# Approximate values from a learned model for materials that may not exist

crystal & symmetry & system & theory & remark & result \\
\hline
amorphous Zn1O0.73N0.18 on monolayer WS2 & - & - & ML-r²SCAN with hybrid band edges & a learned potential made the glass; this method failed a lab check & conduction band offset (CBO, barrier for electrons) 0.11 eV \\
Ge$_3$MoN$_4$ & P$\bar{3}$m1 & N vacancy (V$_{\mathrm{N}}$) diffusion, path: the easiest & ML-r²SCAN on a learned potential's paths & - & diffusion energy barrier 1.79 eV \\
film of Sb(0001) on TaSi$_2$(11$\bar{2}$1) & - & - & ML-r²SCAN+rVV10 & this method failed a lab check & work of separation W$_{sep}$ 1.14 J m⁻² \\
CuSrSF & P4/nmm & As$_{\mathrm{i}}$, optimal growth conditions for forming the defect & ML-r²SCAN with HSE06 band edges & further charges may be stable & defect formation energy at mid-gap 4.31 eV \\
InKCs$_2$As$_2$ & P2$_1$ & - & ML-r²SCAN+rVV10 & - & conduction-band effective mass 0.186 m0 \\
GaSb–Cd$_{0.375}$Mg$_{0.625}$S$_{0.375}$Te$_{0.625}$ heterointerface on a (001) CdTe substrate & - & - & ML-HSE06+SOC & this method failed a lab check & CBO (second layer − the first layer) 0.49 eV \\
P63/mmc Mg(0001) on C2/c Lu2SiO5(20-1) & - & - & ML-r²SCAN+rVV10 & this method failed a lab check & work of separation W$_{sep}$ 0.84 J m⁻² \\
K2TiCl4F2 & C2/m & - & ML-r²SCAN+rVV10 & - & hole effective mass m$_p$* 1.70 m0 \\
ThCd$_2$Cs$_3$Se$_6$ & C2/m & - & ML-r²SCAN+rVV10 & - & formation energy from the elements -1.35 eV atom⁻¹ \\
SrIrF6 & Fm-3m & - & ML-HSE & - & high-frequency dielectric constant ε$_∞$ 2.00 \\
Mg$_6$SeS$_5$ & C2/m & O$_{\mathrm{Se}}$, optimal growth conditions for forming the defect & ML-r²SCAN with HSE06 band edges & further charges may be stable & defect formation energy at mid-gap 1.25 eV \\
R3m KNO$_3$(11$\bar{2}$0)/P6$_3$/mmc MoSe$_2$(0001) stack & - & - & ML-r²SCAN+rVV10 with HSE06 band edges & - & VBO (film − the substrate) -2.40 eV \\